Machine-learning estimates, not calculations

monoclinic HfO2, Fe_Hf-F_i pair
functional: ML-HSE06
remark: shallow levels aren't counted
0/-1 level below the conduction band minimum: 4.55 eV